compound	symmetry	method	RI (long-wavelength limit)
Zn2CdMo2O9	R-3c	ML-r²SCAN shifted to the HSE06 gap	2.0
SrCrF6	Fm-3m	ML-r²SCAN+U shifted to the HSE06 gap	1.43
KCaBr6	R-3	ML-r²SCAN+rVV10 shifted to the HSE06 gap	2.1
Mg2CdO3	Cc	ML-r²SCAN shifted to the HSE06 gap	1.8
C9H6O4Li	P21/c	ML-r²SCAN+rVV10 shifted to the HSE06 gap	1.8
ordered Ba0.875Sr0.125Sn0.875Ge0.125Te2	Cm	ML-r²SCAN+rVV10 shifted to the HSE06 gap	3.4
Rb2VF5	P4/mmm	ML-r²SCAN+U shifted to the HSE06 gap	1.43
Li2ThUN4	P2/m	ML-r²SCAN shifted to the HSE06 gap	2.6
CoF3 (cobalt trifluoride)	C2/c	ML-r²SCAN+U shifted to the HSE06 gap	1.7
TlCaF5	C2/c	ML-r²SCAN shifted to the HSE06 gap	1.52
NiMg(TeO3)2	C2	ML-r²SCAN+U shifted to the HSE06 gap	2.0
Ba8As5I	I-4	ML-r²SCAN+rVV10 shifted to the HSE06 gap	2.9
SrZnAl2S5	P21212	ML-r²SCAN shifted to the HSE06 gap	2.2
LiTlFe2Br8	C2/m	ML-r²SCAN+U+rVV10 shifted to the HSE06 gap	2.0
Rb2H4SeO6	C2/c	ML-r²SCAN+rVV10 shifted to the HSE06 gap	1.55
ordered Rb0.5Li0.5PaTa2O8	C2/c	ML-r²SCAN shifted to the HSE06 gap + spin-orbit coupling	2.0
Sn3Se2I2	C2/m	ML-r²SCAN+rVV10 shifted to the HSE06 gap	3.4
FrCa(BF4)3	C2	ML-r²SCAN shifted to the HSE06 gap + spin-orbit coupling	1.37
Ca4SnAs4	P212121	ML-r²SCAN shifted to the HSE06 gap	3.1
CsRb2CaBr5	Immm	ML-r²SCAN+rVV10 shifted to the HSE06 gap	1.7
Si5H7P3OS	P-1	ML-r²SCAN+rVV10 shifted to the HSE06 gap	2.0
Ba2PtCdAl2F14	C2/c	ML-r²SCAN+U shifted to the HSE06 gap	1.55
K5Rb10Tl21O18	Amm2	ML-r²SCAN+rVV10 shifted to the HSE06 gap	2.4
Na2ZnCo2SnO6	P1	ML-r²SCAN+U shifted to the HSE06 gap	1.9